Approximate values from a learned model for real and hypothetical materials:

Q: What does ML-r²SCAN+rVV10 with HSE06 band edges give for the rhombohedral MgCN<sub>2</sub>(01-12)/orthorhombic CsS(011) heterointerface?
A: The conduction band offset (MgCN<sub>2</sub> relative to CsS) is 0.46 eV.

Task: estimate the ML-r²SCAN+rVV10 with HSE06 band edges result for P42/mnm TiO2(110) on I4/mmm Rb2CaH4(001).
Answer: conduction band offset (TiO<sub>2</sub> relative to Rb<sub>2</sub>CaH<sub>4</sub>) -3.21 eV

Task: estimate the ML-r²SCAN+rVV10 with HSE06 band edges result for the β-Ba<sub>2</sub>TiO<sub>4</sub>(10-1)/tetragonal SrTiN<sub>2</sub>(001) heterointerface, coincidence cell 2.
Answer: conduction band offset (Ba<sub>2</sub>TiO<sub>4</sub> relative to SrTiN<sub>2</sub>) 1.10 eV

Q: What does ML-r²SCAN+rVV10 with HSE06 band edges give for P-3m1 Pr2O3(0001) on F-43m AlSb(110) (remark: 4f levels left out)?
A: The conduction band offset (Pr<sub>2</sub>O<sub>3</sub> relative to AlSb) is 0.66 eV.